ML-DFT (PBEsol) gives PdSb2Si [P2/m] a formation energy of -0.17 eV atom⁻¹.